| Compound | Theory | Remark | Estimated optical band gap (Tauc) [eV] |
|---|---|---|---|
| amorphous Hf62Zr28La10 oxide | ML-r²SCAN with HSE06's shift | a learned potential made the glass; this method failed a lab check | 5.31 |
| amorphous silicon boron oxynitride (Si0.95B0.05O1.317N0.439) | ML-r²SCAN with HSE06's shift | a learned potential made the glass; this method failed a lab check | 5.60 |
| amorphous phosphorus oxynitride (PO1.667N0.556) | ML-r²SCAN with HSE06's shift | a learned potential made the glass; this method failed a lab check | 5.93 |
| amorphous W67Hf33 oxide | ML-r²SCAN with HSE06's shift | a learned potential made the glass; this method failed a lab check | 4.16 |
| amorphous B59La25Co16 oxide | ML-r²SCAN with HSE06's shift | a learned potential made the glass; this method failed a lab check | 4.74 |
| a-Sc0.63Mg0.26Ti0.11O1.42 | ML-r²SCAN with HSE06's shift | a learned potential made the glass; this method failed a lab check | 4.69 |
| amorphous Te46Sn29Zn25 oxide | ML-r²SCAN with HSE06's shift | a learned potential made the glass; this method failed a lab check | 3.33 |
| a-In0.65Sn0.27Si0.05W0.03O1.7 | ML-r²SCAN with HSE06's shift | a learned potential made the glass; this method failed a lab check | 2.45 |
| a-Si0.55B0.17Sc0.15La0.13O1.78 | ML-r²SCAN with HSE06's shift | a learned potential made the glass; this method failed a lab check | 6.44 |
| amorphous Hf66Si34 oxynitride with 22% N | ML-r²SCAN with HSE06's shift | a learned potential made the glass; this method failed a lab check | 4.27 |
| a-Se0.87Sb0.13 | ML-r²SCAN with HSE06's shift | a learned potential made the glass; this method failed a lab check | 1.29 |
| a-Ga0.74Te0.22Ge0.04 | ML-r²SCAN with HSE06's shift | a learned potential made the glass; this method failed a lab check | 0.71 |
| a-Se0.58Ge0.24Sb0.18 | ML-r²SCAN with HSE06's shift | a learned potential made the glass; this method failed a lab check | 1.29 |
| amorphous Ta64Al32Cu4 oxide | ML-r²SCAN with HSE06's shift | a learned potential made the glass; this method failed a lab check | 4.70 |
| amorphous Hf77La14Pb9 oxynitride with 35% N | ML-r²SCAN with HSE06's shift | a learned potential made the glass; this method failed a lab check | 3.26 |
| a-Hf0.45La0.27Ta0.18Si0.1O1.96 | ML-r²SCAN with HSE06's shift | a learned potential made the glass; this method failed a lab check | 5.23 |
| a-Se0.62Pb0.22Ge0.16 | ML-r²SCAN with HSE06's shift | a learned potential made the glass; this method failed a lab check | 1.43 |
| amorphous Ga52Nb48 oxide | ML-r²SCAN with HSE06's shift | a learned potential made the glass; this method failed a lab check | 4.40 |
| a-B0.58Al0.27P0.15O1.65 | ML-r²SCAN with HSE06's shift | a learned potential made the glass; this method failed a lab check | 7.44 |
| a-Ba0.46B0.35Si0.19O1.36 | ML-r²SCAN with HSE06's shift | a learned potential made the glass; this method failed a lab check | 5.84 |
| amorphous Al39Te31Se30 | ML-r²SCAN with HSE06's shift | a learned potential made the glass; this method failed a lab check | 1.86 |
| amorphous Ge44S17Te36Sb3 | ML-r²SCAN with HSE06's shift | a learned potential made the glass; this method failed a lab check | 0.50 |
| a-Zr0.57Mg0.37Al0.06O1.6 | ML-r²SCAN with HSE06's shift | a learned potential made the glass; this method failed a lab check | 5.32 |
| a-S0.48As0.38Se0.14 | ML-r²SCAN with HSE06's shift | a learned potential made the glass; this method failed a lab check | 1.92 |
| amorphous Si80Zr14Pb6 oxide | ML-r²SCAN with HSE06's shift | a learned potential made the glass; this method failed a lab check | 5.78 |
| a-Ge0.37Se0.29Te0.21As0.13 | ML-r²SCAN with HSE06's shift | a learned potential made the glass; this method failed a lab check | 0.75 |
| amorphous tungsten indium oxide (In/(W+In) = 0.17) | ML-r²SCAN with HSE06's shift | a learned potential made the glass; this method failed a lab check | 4.05 |
| a-Ti0.48Ta0.35Zr0.17O2.17 | ML-r²SCAN with HSE06's shift | a learned potential made the glass; this method failed a lab check | 4.23 |
| amorphous zirconium hafnium aluminum silicon oxynitride (Zr0.64Hf0.16Al0.12Si0.08O1.363N0.385) | ML-r²SCAN with HSE06's shift | a learned potential made the glass; this method failed a lab check | 3.79 |
| a-Si0.56Al0.31Hf0.13O1.85 | ML-r²SCAN with HSE06's shift | a learned potential made the glass; this method failed a lab check | 6.28 |
| amorphous Si21Ge46Te33 | ML-r²SCAN with HSE06's shift | a learned potential made the glass; this method failed a lab check | 0.55 |
| a-Hf0.73La0.19Al0.08O1.86 | ML-r²SCAN with HSE06's shift | a learned potential made the glass; this method failed a lab check | 5.56 |